{"compound": "Ca7H8O16P2", "space_group": "P2_1/c, monoclinic", "method": "ML-r2SCAN meta-GGA", "predicted Eg (direct) [eV]": 5.55}